Calculated results with some random noise added

At the approximate r2SCAN level, the 0 state of C_O bound to a nearest-neighbour O vacancy in LiTaO3 (space group R3c) (rhombohedral) (remark: The lowest form's or the saddle's largest moves, in the smaller cell and then in HSE06, add up to over 0.8 Å, so HSE06's value is less sure) shows a diffusion barrier (within the (0 0 1) plane) of 2.41 eV.